Crystal	Space group	Functional	Remark	Estimated Eg [eV]
monoclinic Ca2BS6	P2_1/c	ML-HSE	-	3.08
cubic Mn2TaO4	Fd-3m	ML-HSE	-	1.79
tetragonal TbAlTl3Sn5F4	P4/mmm	ML-HSE	4f levels left out	0.00
triclinic K2Mo2O7	P-1	ML-G0W0 with spin-orbit coupling	-	6.15